## Al0.69Zr0.2Ta0.08Sc0.03O1.68 glass
ML-r2SCAN+rVV10 results
remark: a learned potential made the glass
energy of formation ΔEf: -3.31 eV atom⁻¹

## H44Hf36N20 glass (ρ = 2.243 g/cm³)
ML-r2SCAN+rVV10 results
remark: a learned potential made the glass
energy of formation ΔEf: -1.10 eV atom⁻¹

## Ca2Zr7O16 (R-3, No. 148)
ML-r²SCAN results
mean κ_lat at 300 K with no phonon–isotope scattering (r2SCAN phonon BTE): 4.9 W/mK

## SbPo2 (I4/mcm, No. 140), (111) surface
ML-r2SCAN+rVV10 results
surface energy γ: 0.33 J/m²